Approximate values from a learned model for possibly hypothetical materials:

Rh(001) on Sr2TiO4(001) (K2NiF4 structure) was studied in ML-r2SCAN+rVV10 with HSE06 band edges, where its n-type SBH equals 0.8 eV. the Bi (0001)–PbWO<sub>4</sub> (101) interface was studied in ML-r2SCAN+rVV10 with HSE06 band edges, where its n-type SBH equals 2.1 eV. Within ML-r2SCAN+rVV10 with HSE06 band edges, RuAl(110) on Li2O(110) (antifluorite structure) is found to have an n-type SBH of 3.4 eV. Os(0001) on Ta2O5(100) (B-type pentoxide structure) was studied in ML-r2SCAN+rVV10 with HSE06 band edges, where its n-type SBH equals 1.3 eV. Within ML-r2SCAN+rVV10 with HSE06 band edges, the Rh (111)–diamond-structured C (111) interface is found to have an n-type SBH of 4.0 eV. Within ML-r2SCAN+rVV10 with HSE06 band edges, Pt(111) on SnO(001) (litharge structure) is found to have an n-type SBH of -0.1 eV. Within ML-r2SCAN+rVV10 with HSE06 band edges, the Pd (001)–quartz-structured GeO<sub>2</sub> (0001) interface is found to have an n-type SBH of 0.6 eV. Within ML-r2SCAN+rVV10 with HSE06 band edges, Sc(0001) on SnO2(110) (rutile structure) is found to have an n-type SBH of -0.5 eV. the CuZn (110)–LaAlO<sub>3</sub> (10−10) interface was studied in ML-r2SCAN+rVV10 with HSE06 band edges, where its n-type SBH equals 1.9 eV. Within ML-r2SCAN+rVV10 with HSE06 band edges, the Tl (0001)–BeAl<sub>2</sub>O<sub>4</sub> (100) interface is found to have an n-type SBH of 4.8 eV. Fe(110) on YAlO3(100) (orthorhombic perovskite structure) was studied in ML-r2SCAN+rVV10 with HSE06 band edges, where its n-type SBH equals 3.0 eV. Within ML-r2SCAN+rVV10 with HSE06 band edges, Cr(110) on KCl(110) (rock salt structure) is found to have an n-type SBH of 1.7 eV. Within ML-r2SCAN+rVV10 with HSE06 band edges, the Pd (111)–LiGaO<sub>2</sub> (010) interface is found to have an n-type SBH of 2.2 eV. Pt(001) on ZnWO4(010) (wolframite structure) was studied in ML-r2SCAN+rVV10 with HSE06 band edges, where its n-type SBH equals 1.2 eV. the NiAl (110)–Y<sub>2</sub>Si<sub>2</sub>O<sub>7</sub> (110) interface was studied in ML-r2SCAN+rVV10 with HSE06 band edges, where its n-type SBH equals 2.3 eV. the Mo (110)–corundum-structured In<sub>2</sub>O<sub>3</sub> (11−20) interface was studied in ML-r2SCAN+rVV10 with HSE06 band edges, where its n-type SBH equals -0.7 eV. the CuZn (110)–WO<sub>3</sub> (−101) interface was studied in ML-r2SCAN+rVV10 with HSE06 band edges, where its n-type SBH equals 0.0 eV. the Co (0001)–NaTaO<sub>3</sub> (001) interface was studied in ML-r2SCAN+rVV10 with HSE06 band edges, where its n-type SBH equals 0.3 eV. the Ta (110)–LiTaO<sub>3</sub> (10−10) interface was studied in ML-r2SCAN+rVV10 with HSE06 band edges, where its n-type SBH equals 0.8 eV. the Co (0001)–HfGeO<sub>4</sub> (001) interface was studied in ML-r2SCAN+rVV10 with HSE06 band edges, where its n-type SBH equals 2.1 eV. the Rh (001)–AlN (11−20) interface was studied in ML-r2SCAN+rVV10 with HSE06 band edges, where its n-type SBH equals 3.3 eV. the Os (0001)–ThO<sub>2</sub> (110) interface was studied in ML-r2SCAN+rVV10 with HSE06 band edges, where its n-type SBH equals 3.3 eV. Nb(110) on KBr(110) (rock salt structure) was studied in ML-r2SCAN+rVV10 with HSE06 band edges, where its n-type SBH equals 1.3 eV. Within ML-r2SCAN+rVV10 with HSE06 band edges, the Cu (001)–BaF<sub>2</sub> (110) interface is found to have an n-type SBH of 3.7 eV.